Estimated by a model fitted to DFT

With surrogate r2SCAN+rVV10, we obtain for GaPO4(0001) (P3_121) with a Cu3Al(001) (Pmmn) overlayer (remark: this method failed a lab check: work of separation) an interfacial work of separation of 1.89 J/m2.

With surrogate r2SCAN+rVV10, we obtain for Mg(10-10) (P6_3/mmc) with a Hf(10-10) (P6_3/mmc) overlayer an interfacial work of separation of 2.74 J/m2.

Calculations on TaP(001) (I4_1md) with a Pt2Si(112) (I4/mmm) overlayer with surrogate r2SCAN+rVV10 yield an interfacial work of separation of 4.31 J/m2.

Calculations on P4/mmm PdHg(110) on Fddd TiSi2(111) with surrogate r2SCAN+rVV10 yield an interfacial work of separation of 2.07 J/m2.

With surrogate r2SCAN+rVV10, we obtain for K2MgH4(001) (I4/mmm) with a NbN(100) (Fm-3m) overlayer (remark: this method failed a lab check: work of separation) an interfacial work of separation of 0.58 J/m2.

With surrogate r2SCAN+rVV10, we obtain for TaS3(10-2) (P2_1/m) with a PtCoO2(01-12) (R-3m) overlayer an interfacial work of separation of 0.72 J/m2.

Calculations on Sr3Ti2O7(001) (I4/mmm) with a NiB(111) (Cmcm) overlayer with surrogate r2SCAN+rVV10 (remark: this method failed a lab check: work of separation) yield an interfacial work of separation of 0.82 J/m2.

With surrogate r2SCAN+rVV10, we obtain for I4/mmm In(110) on R-3c Ga2O3(01-12) (remark: this method failed a lab check: work of separation) an interfacial work of separation of 0.88 J/m2.

With surrogate r2SCAN+rVV10, we obtain for P4/mmm TiAlN2(001) [rock salt (100)] on R-3m Ge4As2Te7(0001) (remark: this method failed a lab check: work of separation) an interfacial work of separation of 1.08 J/m2.

Calculations on Ga(010) on TiSi2(111) (C49 structure) with surrogate r2SCAN+rVV10 (remark: this method has passed no lab check, and failed one on pairs that react) yield an interfacial work of separation of 1.79 J/m2.

With surrogate r2SCAN+rVV10, we obtain for ZnGeAs2(101) (I-42d) with an Au(110) (Fm-3m) overlayer (remark: this method failed a lab check: work of separation) an interfacial work of separation of 1.37 J/m2.

With surrogate r2SCAN+rVV10, we obtain for Pm-3m NdCd(111) on R-3c Al2O3(0001) (remark: this method failed a lab check: work of separation) an interfacial work of separation of 2.18 J/m2.

Calculations on RhTe(10-10) (P6_3/mmc) with a V3B2(100) (P4/mbm) overlayer with surrogate r2SCAN+rVV10 yield an interfacial work of separation of 3.25 J/m2.

Calculations on Pm-3m Ni3Si(111) on P21/c MoO2(10-1) with surrogate r2SCAN+rVV10 yield an interfacial work of separation of 1.62 J/m2.

With surrogate r2SCAN+rVV10, we obtain for Pb(100) (Fm-3m) with a Ti3Ge(110) (I-4) overlayer an interfacial work of separation of 1.78 J/m2.

With surrogate r2SCAN+rVV10, we obtain for CuAlS2(110) (I-42d) with a BaF2(110) (Fm-3m) overlayer an interfacial work of separation of 0.35 J/m2.

Calculations on a V(110) coating on anti-anatase-type Mo2N(001) with surrogate r2SCAN+rVV10 (remark: this method has passed no lab check, and failed one on pairs that react) yield an interfacial work of separation of 4.98 J/m2.

With surrogate r2SCAN+rVV10, we obtain for BiOCl(001) (P4/nmm) with a Co3O4(100) (Fd-3m) overlayer an interfacial work of separation of 0.74 J/m2.

Calculations on Fm-3m Ag(100) on P63/mmc Zn(0001) with surrogate r2SCAN+rVV10 yield an interfacial work of separation of 1.74 J/m2.

With surrogate r2SCAN+rVV10, we obtain for NdCd(110) (Pm-3m) with a TiTc(111) (Pm-3m) overlayer an interfacial work of separation of 3.4 J/m2.

Calculations on Ni(100) (Fm-3m) with a Ba3SnO(100) (Pm-3m) overlayer with surrogate r2SCAN+rVV10 yield an interfacial work of separation of 2.32 J/m2.

Calculations on MgCu2(100) (Fd-3m) with a Pd2Ge(10-10) (P-62m) overlayer with surrogate r2SCAN+rVV10 yield an interfacial work of separation of 2.85 J/m2.

With surrogate r2SCAN+rVV10, we obtain for Pm-3m YbHg(110) on Fd-3m HfW2(111) an interfacial work of separation of 2.99 J/m2.

With surrogate r2SCAN+rVV10, we obtain for Im-3m Ta(111) on P3121 BeF2(10-11) (remark: this method failed a lab check: work of separation) an interfacial work of separation of 1.21 J/m2.